# Estimates from a network trained on simulations for known or invented materials (not first-principles results)

Calculations on SrHf(BO$_{3}$)$_{2}$ [R$\bar{3}$, No. 148] with ML-PBE0 yield a static dielectric constant κ of 10.9. With ML-PBEsol+U, we obtain for Ca$_{3}$Cu$_{4}$O$_{7}$ [Cmmm, No. 65] a static dielectric constant κ of 15.7. With ML-r2SCAN meta-GGA, we obtain for Mn4In2Si3H10N8 [P-4m2] a static dielectric constant κ of 10.0. With ML-r²SCANh, we obtain for Fr2KBiF6 [Fm-3m] a static dielectric constant κ of 10.0. Calculations on Sr$_{3}$CuPtO$_{6}$ [C2/c, No. 15] with ML-r²SCAN and HSE06 yield a static dielectric constant κ of 11.1. Calculations on BaCa$_{3}$SnMo$_{3}$O$_{12}$ [P2$_{1}$/m, No. 11] with ML-HSE06 hybrid DFT yield a static dielectric constant κ of 27.0. With ML-r²SCAN+U, with HSE06's ε∞, we obtain for NiVO$_{3}$ [Pnma, No. 62] a static dielectric constant κ of 23.8. Calculations on CuV2O5 [Cmcm] with ML-PBEsol+U yield a static dielectric constant κ of 16.9. Calculations on Bi$_{2}$Si$_{2}$O$_{7}$ [P$\bar{1}$, No. 2] with ML-r2SCAN meta-GGA yield a static dielectric constant κ of 22.7. Calculations on In$_{3}$CuSi$_{3}$Pb$_{9}$O$_{21}$ [P6$_{3}$/m, No. 176] with ML-r²SCANh yield a static dielectric constant κ of 23.2. With ML-r2SCAN meta-GGA, we obtain for BaSr7Ag16Sn8Te24Se8 [Pmm2] a static dielectric constant κ of 16.4. Calculations on Ho$_{2}$O$_{3}$ [Pnma, No. 62] with ML-r2SCAN meta-GGA yield a static dielectric constant κ of 25.0. With ML-r²SCAN+rVV10, we obtain for Na$_{2}$LuTi$_{4}$GaO$_{12}$ [I4$_{1}$md, No. 109] a static dielectric constant κ of 64.4. Calculations on BaB$_{4}$Se$_{7}$ [Pc, No. 7] with ML-HSEsol yield a static dielectric constant κ of 10.2. Calculations on Li$_{3}$SbO$_{4}$ [P2/c, No. 13] with ML-r²SCAN and HSE06 yield a static dielectric constant κ of 12.7. Calculations on K$_{3}$AlCo$_{5}$S$_{6}$O$_{28}$ [P2$_{1}$/c, No. 14] with ML-r²SCAN+U and HSE06 yield a static dielectric constant κ of 7.0. With ML-r²SCAN+U and HSE06, we obtain for RbCr$_{3}$O$_{8}$ [C2/m, No. 12] a static dielectric constant κ of 7.2. With ML-HSE06 hybrid DFT, we obtain for LiInP$_{2}$O$_{7}$ [P2$_{1}$, No. 4] a static dielectric constant κ of 6.17. Calculations on Sc$_{2}$BaMnO$_{6}$ [P2$_{1}$/c, No. 14] with ML-r²SCAN+U, with HSE06's ε∞ yield a static dielectric constant κ of 24.2. Calculations on CaAlTaO$_{5}$ [P2$_{1}$/c, No. 14] with ML-r2SCAN meta-GGA yield a static dielectric constant κ of 20.9. With ML-r²SCAN+U+rVV10 and HSE06, we obtain for CsMnBr$_{3}$ [R$\bar{3}$m, No. 166] a static dielectric constant κ of 7.8. Calculations on K$_{2}$HgF$_{4}$ [I4/mmm, No. 139] with ML-r2SCAN meta-GGA yield a static dielectric constant κ of 10.6. Calculations on KAlO$_{2}$ [P2$_{1}$/c, No. 14] with ML-DFT (PBEsol) yield a static dielectric constant κ of 8.3. Calculations on W$_{2}$MoS$_{6}$ [P$\bar{6}$m2, No. 187] with ML-r²SCAN and r²SCAN+rVV10 yield a static dielectric constant κ of 10.4.